Machine-learning estimates, not calculations

ML-estimated r2SCAN+rVV10 gives BaTe2 (100) [I4/mcm] with a TaSb2 (10-1) [C2/m] overlayer (remark: this method failed a lab check: work of separation) a separation work of 0.61 J m⁻².

ML-estimated r2SCAN+rVV10 predicts that P42/ncm AuBr(001) on I4mm Pb2ZrTiO6(110) [perovskite (100)] has a separation work of 0.35 J m⁻².

ML-estimated r2SCAN+rVV10 predicts that TiO (20-1) [C2/m] with a PtIn2 (111) [Fm-3m] overlayer has a separation work of 1.72 J m⁻².

ML-estimated r2SCAN+rVV10 gives AgLaOS (001) [P4/nmm] with an YN (100) [Fm-3m] overlayer a separation work of 1.53 J m⁻².